amorphous Al<sub>2</sub>O<sub>3</sub>/ZrO<sub>2</sub>-doped HfO<sub>2</sub> (11.7 mol% Al<sub>2</sub>O<sub>3</sub> and 7.8 mol% ZrO<sub>2</sub>) was studied in ML-r2SCAN+rVV10 (remark: a learned potential made the glass), where its formation energy per atom (E<sub>form</sub>) equals -3.6 eV/atom.
Within ML-r2SCAN+rVV10, a-Nb<sub>0.89</sub>La<sub>0.11</sub>O<sub>2.39</sub> (remark: a learned potential made the glass) is found to have a formation energy per atom (E<sub>form</sub>) of -3.0 eV/atom.
a-Nb<sub>33</sub>Te<sub>67</sub> was studied in ML-r2SCAN+rVV10 (remark: a learned potential made the glass), where its formation energy per atom (E<sub>form</sub>) equals -0.3 eV/atom.
Ga<sub>87</sub>Si<sub>13</sub> metallic glass was studied in ML-r2SCAN+rVV10 (remark: a learned potential made the glass), where its formation energy per atom (E<sub>form</sub>) equals 0.1 eV/atom.
Within ML-r2SCAN+rVV10, Fe<sub>62</sub>Si<sub>38</sub> metallic glass (ρ = 2.551 g/cm³) (remark: a learned potential made the glass) is found to have a formation energy per atom (E<sub>form</sub>) of 0.1 eV/atom.
amorphous Zn61W24Sn11In4 oxide was studied in ML-r2SCAN+rVV10 (remark: a learned potential made the glass), where its formation energy per atom (E<sub>form</sub>) equals -1.9 eV/atom.
Within ML-r2SCAN+rVV10, a-HfO<sub>2</sub>-ZnO-SnO<sub>2</sub> (36 mol% ZnO and 20 mol% SnO<sub>2</sub>, balance HfO<sub>2</sub>) (remark: a learned potential made the glass) is found to have a formation energy per atom (E<sub>form</sub>) of -2.7 eV/atom.
Within ML-r2SCAN+rVV10, amorphous Sn67In27Si6 oxide (remark: a learned potential made the glass) is found to have a formation energy per atom (E<sub>form</sub>) of -1.8 eV/atom.
Within ML-r2SCAN+rVV10, amorphous Al40Sc32B28 oxide (remark: a learned potential made the glass) is found to have a formation energy per atom (E<sub>form</sub>) of -3.2 eV/atom.
Within ML-r2SCAN+rVV10, a-ZrO<sub>2</sub>-TiO<sub>2</sub>-Ta<sub>2</sub>O<sub>5</sub> (25.7 mol% TiO<sub>2</sub> and 11.7 mol% Ta<sub>2</sub>O<sub>5</sub>, balance ZrO<sub>2</sub>) (remark: a learned potential made the glass) is found to have a formation energy per atom (E<sub>form</sub>) of -3.4 eV/atom.
Within ML-r2SCAN+rVV10, a-Ta<sub>2</sub>O<sub>5</sub>-GeO<sub>2</sub> (47.1 mol% Ta<sub>2</sub>O<sub>5</sub>, balance GeO<sub>2</sub>) (remark: a learned potential made the glass) is found to have a formation energy per atom (E<sub>form</sub>) of -2.6 eV/atom.
amorphous Mg76Al24 oxynitride with 14% N was studied in ML-r2SCAN+rVV10 (remark: a learned potential made the glass), where its formation energy per atom (E<sub>form</sub>) equals -2.6 eV/atom.
Within ML-r2SCAN+rVV10, a-Ga<sub>15</sub>In<sub>13</sub>S<sub>72</sub> (remark: a learned potential made the glass) is found to have a formation energy per atom (E<sub>form</sub>) of -0.4 eV/atom.
Within ML-r2SCAN+rVV10, a-Y<sub>0.94</sub>Ge<sub>0.06</sub>O<sub>1.53</sub> (remark: a learned potential made the glass) is found to have a formation energy per atom (E<sub>form</sub>) of -3.7 eV/atom.
amorphous Si97Ca3 oxynitride with 43% N was studied in ML-r2SCAN+rVV10 (remark: a learned potential made the glass), where its formation energy per atom (E<sub>form</sub>) equals -2.0 eV/atom.
Within ML-r2SCAN+rVV10, a-Hf<sub>0.76</sub>Zr<sub>0.13</sub>Ba<sub>0.11</sub>O<sub>1.89</sub> (remark: a learned potential made the glass) is found to have a formation energy per atom (E<sub>form</sub>) of -3.7 eV/atom.
Within ML-r2SCAN+rVV10, a-La<sub>0.65</sub>B<sub>0.35</sub>O<sub>x</sub>N<sub>y</sub> (N/(N+O) = 0.15) (remark: a learned potential made the glass) is found to have a formation energy per atom (E<sub>form</sub>) of -3.1 eV/atom.
a-Si<sub>0.81</sub>Al<sub>0.19</sub>O<sub>x</sub>N<sub>y</sub> (N/(N+O) = 0.6) was studied in ML-r2SCAN+rVV10 (remark: a learned potential made the glass), where its formation energy per atom (E<sub>form</sub>) equals -1.8 eV/atom.
a-Ge<sub>13</sub>S<sub>77</sub>Te<sub>10</sub> was studied in ML-r2SCAN+rVV10 (remark: a learned potential made the glass), where its formation energy per atom (E<sub>form</sub>) equals 0.0 eV/atom.
Within ML-r2SCAN+rVV10, amorphous Zn44Al23Nb20Si13 oxide (remark: a learned potential made the glass) is found to have a formation energy per atom (E<sub>form</sub>) of -2.5 eV/atom.
a-TeO<sub>2</sub>-Ta<sub>2</sub>O<sub>5</sub> (29.9 mol% Ta<sub>2</sub>O<sub>5</sub>, balance TeO<sub>2</sub>) was studied in ML-r2SCAN+rVV10 (remark: a learned potential made the glass), where its formation energy per atom (E<sub>form</sub>) equals -2.0 eV/atom.
amorphous As31Zn24In24Bi21 oxide was studied in ML-r2SCAN+rVV10 (remark: a learned potential made the glass), where its formation energy per atom (E<sub>form</sub>) equals -1.6 eV/atom.
Within ML-r²SCAN, B<sub>29</sub>Co<sub>19</sub>Ta<sub>52</sub> metallic glass (remark: a learned potential made the glass) is found to have a formation energy per atom (E<sub>form</sub>) of -0.2 eV/atom.
Within ML-r2SCAN+rVV10, a-B<sub>0.78</sub>H<sub>0.22</sub> (ρ = 2.090 g/cm³) (remark: a learned potential made the glass) is found to have a formation energy per atom (E<sub>form</sub>) of 0.1 eV/atom.
amorphous Bi49Mo51 was studied in ML-r²SCAN (remark: a learned potential made the glass), where its formation energy per atom (E<sub>form</sub>) equals 0.3 eV/atom.
a-Si<sub>0.86</sub>Y<sub>0.14</sub>O<sub>x</sub>N<sub>y</sub> (N/(N+O) = 0.18) was studied in ML-r2SCAN+rVV10 (remark: a learned potential made the glass), where its formation energy per atom (E<sub>form</sub>) equals -2.7 eV/atom.
Within ML-r2SCAN+rVV10, amorphous Si42N32Co26 at 2.590 g/cm³ (remark: a learned potential made the glass) is found to have a formation energy per atom (E<sub>form</sub>) of -0.5 eV/atom.
a-Ga<sub>2</sub>O<sub>3</sub>-GeO<sub>2</sub>-Al<sub>2</sub>O<sub>3</sub>-SnO<sub>2</sub> (26.5 mol% Ga<sub>2</sub>O<sub>3</sub>, 12.2 mol% SnO<sub>2</sub> and 9.5 mol% Al<sub>2</sub>O<sub>3</sub>, balance GeO<sub>2</sub>) was studied in ML-r2SCAN+rVV10 (remark: a learned potential made the glass), where its formation energy per atom (E<sub>form</sub>) equals -2.0 eV/atom.
Within ML-r2SCAN+rVV10, a-In<sub>17</sub>Pb<sub>12</sub>Se<sub>71</sub> (remark: a learned potential made the glass) is found to have a formation energy per atom (E<sub>form</sub>) of -0.3 eV/atom.
a-TeO<sub>2</sub>-PbO (47 mol% PbO, balance TeO<sub>2</sub>) was studied in ML-r2SCAN+rVV10 (remark: a learned potential made the glass), where its formation energy per atom (E<sub>form</sub>) equals -1.2 eV/atom.
a-B<sub>0.51</sub>N<sub>0.23</sub>C<sub>0.21</sub>H<sub>0.05</sub> (ρ = 2.313 g/cm³) was studied in ML-r2SCAN+rVV10 (remark: a learned potential made the glass), where its formation energy per atom (E<sub>form</sub>) equals -0.3 eV/atom.
a-Ga<sub>0.9</sub>Mg<sub>0.1</sub>O<sub>1.45</sub> was studied in ML-r2SCAN+rVV10 (remark: a learned potential made the glass), where its formation energy per atom (E<sub>form</sub>) equals -2.1 eV/atom.